{"formula": "TaAg3Se2S2", "sg": "Cmm2", "xc": "ML-r²SCAN", "widest gap in the phonon density of states [cm-1]": 102}
{"formula": "GaFeO3", "sg": "R3c", "xc": "ML-r²SCAN", "widest gap in the phonon density of states [cm-1]": 11}
{"formula": "BiAu2MnSe3S", "sg": "P21/c", "xc": "ML-r2SCAN+rVV10", "widest gap in the phonon density of states [cm-1]": 47}
{"formula": "Y3S4", "sg": "C2/m", "xc": "ML-r²SCAN", "widest gap in the phonon density of states [cm-1]": 11}
{"formula": "SrSb2F12", "sg": "P-1", "xc": "ML-r2SCAN+rVV10", "widest gap in the phonon density of states [cm-1]": 122}
{"formula": "Sc5AgTe8", "sg": "F-43m", "xc": "ML-r2SCAN+rVV10", "widest gap in the phonon density of states [cm-1]": 19}
{"formula": "ordered GeSe1.5S0.5", "sg": "Cm", "xc": "ML-r2SCAN+rVV10", "widest gap in the phonon density of states [cm-1]": 47}
{"formula": "MnAgSe6", "sg": "P-1", "xc": "ML-r2SCAN+U", "widest gap in the phonon density of states [cm-1]": 34}